ML-r²SCAN+rVV10 predicts that Sc3LiSiSe7 (P63) has an estimated band gap volume deformation potential of 2.10 eV. ML-r²SCAN predicts that Sr4AgZn5 (P4/mmm) has an atomic volume of 26.8 Å³ per atom. ML-r²SCAN predicts that Ca3Ni3Al (Cmcm) has a volume-normalized absorption cross section of a small nanosphere in water (400–700 nm) of 23.4 μm²/μm³. ML-r²SCAN predicts that Sc₂Zn₃Cu₆Si₂Ru (C2/m) has a solar absorptivity of the opaque material of 39.0 %. ML-HSE06, of the electrons alone, at long wavelengths predicts that Ti₈In₈Te₂₁Se₇ (Fd3̄m) has a linear birefringence of 0.019. ML-r²SCAN gives As3InGa2 (P4/mmm) a spectral reflectance R(λ) at 650 nm of 39.1 %. ML-r²SCAN+U shifted to the HSE06 gap predicts that In₂V₃O₈ (P6₃mc) has a refractive index at 589 nm (E ⊥ c) of 2.64. ML-r²SCAN shifted to the HSE06 gap gives CaY₂Ag₂O₅ (C2/m) a static index of refraction (electronic only) of 2.04. ML-r²SCAN predicts that Sc₂Ga₃Ni (P6₃/mmc) has a spectral reflectance R(λ) at 633 nm of 52.7 %. ML-r²SCAN gives Hf₄Ti₂In₃Ge₃ (C2/c) a figure of merit ρλ along the optimal transport axis of 20.5 ×10⁻¹⁶ Ω m². ML-r²SCAN predicts that CaZn₇SnPd₇F₄₈ (P3̄1c) has a vibrational free energy F_vib at T = 600 K of -81 meV per atom. ML-r²SCAN gives MgGaAlS₄ (P1) a bulk modulus −V(∂P/∂V) of 40 GPa. ML-r²SCAN+rVV10 with HSE06 band edges gives the trigonal SrMg₂Sb₂(0001)/cubic RbAu(110) heterojunction a conduction band discontinuity ΔEc (positive if higher in the film) of 1.06 eV. ML-r²SCAN gives Ga₆In₅V (P2/m) a dielectric loss factor ε″ at 633 nm wavelength of 34.2. ML-r²SCAN+rVV10 with HSE06 band edges gives Pmc21 AlInN2(010) [wurtzite (10-10)] on Fm-3m SrO(100) a conduction band discontinuity ΔEc (positive if higher in the film) of -1.34 eV. ML-r²SCAN predicts that La₄Mn₂CuAg (R3̄m) has a mean sound speed of 1.87 km/s. ML-HSE gives CaAl₁₆Zn₇S₃₂ (P4/mnc) an αe of 74 Å³ per formula unit. ML-r²SCAN+rVV10 predicts that Rb₃Mg₂US₆ (C2/m) has a magnetisation μ0M of 0.024 T. ML-r²SCAN predicts that Y3Si7Ga2 (R-3m) has an avg. Im ε_inter for λ from 800 to 2500 nm of 55.4. ML-r²SCAN+U predicts that Y2NiPtO6 (Amm2) has a mean-field critical temperature of 21.1 K. ML-r²SCAN gives Sr₃Ta₂O₇ (I4/mmm) a stiffness coefficient c12 of 77 GPa. ML-r²SCAN gives SrZnGaIn₂ (Imm2) a spectral reflectance R(λ) at 650 nm of 58.2 %. ML-r²SCAN+rVV10 gives MnHfSe3 (Ama2) a conduction-band effective mass along c of 2.19 m0. ML-r²SCAN gives In₃Pd₇Pt₂ (R3̄m) a smallest principal plasma frequency of 3.31 eV.